# ML estimates for possibly hypothetical materials (not calculations)

## silicon tantalum magnesium oxide glass (Si0.54Ta0.24Mg0.22O1.9)
ML-r²SCAN results
remark: a learned potential made the glass
predicted band gap (tail states included): 3.9 eV

## La27.5Si10.7Y2.9O43N15.9 glass
ML-HSE results
remark: a learned potential made the glass
predicted band gap (tail states included): 3.8 eV

## Si21.4Ti14.2O50.9N13.5 glass
ML-r²SCAN results
remark: a learned potential made the glass
predicted band gap (tail states included): 2.1 eV

## amorphous Al53Si41Ba6 oxide
ML-r²SCAN results
remark: a learned potential made the glass
predicted band gap (tail states included): 4.3 eV

## Sb-Se-Si glass (23 at.% Se and 18 at.% Si, balance Sb)
ML-r2SCAN+D3 results
remark: a learned potential made the glass
predicted E_gap (excl. tail states): 1.1 eV

## amorphous Si96Al4 oxide
ML-HSE results
remark: a learned potential made the glass
predicted band gap (tail states included): 6.3 eV

## amorphous As19Si13Te68
ML-r2SCAN+D3 results
remark: a learned potential made the glass
predicted E_gap (excl. tail states): 1.1 eV

## Te-As glass (21 at.% As, balance Te)
ML-HSE results
remark: a learned potential made the glass
predicted E_gap (excl. tail states): 1.2 eV

## S-Se-Ga-Si glass (25 at.% Se, 10 at.% Ga and 8 at.% Si, balance S)
ML-HSE results
remark: a learned potential made the glass
predicted E_gap (excl. tail states): 2.3 eV

## amorphous Ge28Si8Sb8S43Te13
ML-r2SCAN+D3 results
remark: a learned potential made the glass
predicted E_gap (excl. tail states): 1.6 eV

## amorphous Si81La13Al6 oxynitride with 38% N
ML-r²SCAN results
remark: a learned potential made the glass
predicted band gap (tail states included): 3.3 eV

## Te-As-S-Ge glass (28 at.% As, 21 at.% S and 13 at.% Ge, balance Te)
ML-HSE results
remark: a learned potential made the glass
predicted E_gap (excl. tail states): 1.7 eV